Estimated by a model fitted to DFT

According to estimated HSE06, the 1NN complex of the Y-on-Hf substitution with Lu substituting for Hf in HfO2 [Pca21] has a pair binding energy at total charge -2 of -0.16 eV. According to surrogate HSE06, the F_N-O_i pair in cubic BN (remark: shallow levels aren't counted) has a +1/0 level relative to the VBM of 1.58 eV. At the surrogate HSE06 level, a single Ni interstitial adjacent to the Si_Al substitutional defect in sapphire (Al2O3) shows a binding energy (positive if they attract) (between neutral defects) of 1.39 eV. According to ML-estimated r2SCAN, Ta(Si) diffusing via V(Si), q = 0 in SiC (3C) has a rate-limiting migration barrier of 4.81 eV. At the ML-predicted HSE06 level, Sc(C) diffusing via V(C) in charge state +1 in C (diamond-cubic) shows an energy barrier for diffusion (excluding formation) of 9.44 eV. According to ML-predicted HSE06, the 1NN complex of substitutional Ge on the In site with interstitial Be in InGaZnO4 [P2/m] (an ordered alloy) has a binding energy for all-neutral constituents of -0.43 eV. According to ML-estimated r2SCAN, interstitial Br with charge -1 in AlAs [F-43m] (zinc-blende) has a migration energy of 1.02 eV. At the estimated HSE06 level, the Y_Ga substitutional defect paired with one Si atom in place of a host Ga atom at nearest-neighbour distance in wurtzite GaN shows a neutral complex dissociation energy of 0.14 eV. According to surrogate HSE06, Li at a site normally held by Ti directly beside a single Nb atom replacing Ti in rutile TiO2 (remark: shallow levels aren't counted) has a E(0/-2) − E_VBM of 0.79 eV. At the estimated HSE06 level, an extra, interstitial Co atom beside a Ge_Zr substitution in monoclinic ZrO2 [P21/c] (remark: shallow levels aren't counted) shows a +2/+1 charge-state transition energy above the VBM of 2.67 eV. According to surrogate HSE06, interstitial Co beside a C_i interstitial in diamond cubic Si [Fd-3m] has a pair binding energy for a Fermi level at the conduction band's bottom of 1.7 eV. At the surrogate HSE06 level, carbon replacing an oxygen atom paired with an extra, interstitial oxygen atom in zircon-type ZrSiO4 shows a binding energy of the pair in charge state -1 of 3.24 eV.